Calculated results with some random noise added

approximate HSE06 gives the Cl_C–v_C center in 4H-silicon carbide [P6₃mc] (remark: Cl_C–v_C(+1) has rearranged away from the named sites) a pairing energy (Fermi level in the middle of the gap, energy released on pairing) of 2.38 eV.
approximate HSE06 predicts that the As_N–Fe_Ga center in GaN (gallium nitride) has a pairing energy (As_N⁰ + Fe_Ga⁻¹ → (As_N-Fe_Ga)⁻¹, energy released on pairing) of 0.13 eV.
approximate HSE06 gives the Al_Hf–Zr_Hf center in HfO₂ (hafnium oxide) [Pca2₁] (remark: the host may rearrange around Al_Hf–Zr_Hf(+2)) a charge-state transition level (+2/+1) referenced to the VBM of 0.43 eV.